Estimated by a model fitted to DFT

{"formula": "α-Al2O3", "sg": "R-3c", "case": "As on Al's site next to Y on Al's site", "xc": "surrogate hybrid DFT (HSE06)", "binding energy of the complex for neutral defects (positive = bound) [eV]": 0.22}
{"formula": "3C-SiC", "sg": "F-43m", "case": "N on Si's site next to interstitial Cl", "xc": "ML-estimated hybrid DFT (HSE06)", "binding energy of the complex for (N_Si-Cl_i)^0 formed from N_Si^+ + Cl_i^- (positive = bound) [eV]": 2.3}
{"formula": "monoclinic HfO2", "case": "substitutional Al on the Hf site next to substitutional Cd on the Hf site (AlHf–CdHf)", "xc": "ML-hybrid DFT (HSE06)", "binding energy of the complex for (Al_Hf-Cd_Hf)^+ formed from Al_Hf^+ + Cd_Hf^0 (positive = bound) [eV]": 1.32}
{"formula": "diamond cubic Si", "case": "substitutional Al dopant next to interstitial vanadium", "xc": "estimated hybrid DFT (HSE06)", "binding energy of the complex for (Al_Si-vanadium_i)^2+ formed from Al_Si^- + vanadium_i^2+ + h⁺ (positive = bound) [eV]": 1.19}